Crystal	Symmetry	Functional	Result
Sr3Co2In	P4/mmm	ML-DFT-r2SCAN	ω_p 3.04 eV
Sr2Pt4Zn3Si	P-4m2	ML-DFT-r2SCAN	ω_p 4.21 eV
AlV3In2Pt10Rh3	P4/mmm	ML-DFT-r2SCAN	ω_p 3.19 eV
Ta9Ti9AlCr	Pm-3	ML-DFT-r2SCAN	ω_p 2.51 eV
Zr4Ga5Y2	P2/m	ML-DFT-r2SCAN	ω_p 2.62 eV
CaY2Si6	P6/mmm	ML-DFT-r2SCAN	ω_p 5.82 eV
Mg2Cu3Ag3Pt	C2/m	ML-DFT-r2SCAN	ω_p 6.61 eV
Sr3CaAg2Au3	Fm-3	ML-DFT-r2SCAN	r2SCAN plasma frequency 3.37 eV
TiYSi4	I4_122	ML-DFT-r2SCAN	ω_p 3.80 eV
Ga4Fe9Cu8Pt3	Pmmm	ML-DFT-r2SCAN	ω_p 4.48 eV
BaGaCu2Au	R3	ML-DFT-r2SCAN	ω_p 3.39 eV
Y14Ni6SnGePd	P1	ML-DFT-r2SCAN	ω_p 1.37 eV
La2ZnGe3	Pnma	ML-DFT-r2SCAN	ω_p 1.30 eV
Pt6Si2B	Fm-3m	ML-DFT-r2SCAN	ω_p 4.15 eV
Sn8Ge3Te4S	R-3m	ML-r²SCAN+rVV10	ω_p 3.46 eV
Sr2Mg16Ga	P3m1	ML-DFT-r2SCAN	ω_p 3.36 eV
Ni12InSn3	P4/mmm	ML-DFT-r2SCAN	ω_p 2.15 eV
Cu2Al3	P6_3/mmc	ML-DFT-r2SCAN	ω_p 6.13 eV
Sr3Cu4Ag2	C2/m	ML-DFT-r2SCAN	ω_p 4.66 eV
Ca3NbB2	R-3m	ML-DFT-r2SCAN	ω_p 3.21 eV
Bi4MoIr5	P4/mmm	ML-DFT-r2SCAN	ω_p 5.05 eV
SrLa8DyP10	P-42_1m	ML-r²SCAN+rVV10	ω_p 2.03 eV
Si5Fe2In4	Pbam	ML-DFT-r2SCAN	ω_p 2.51 eV
Ca5Au2Sb5	C2/m	ML-DFT-r2SCAN	ω_p 2.43 eV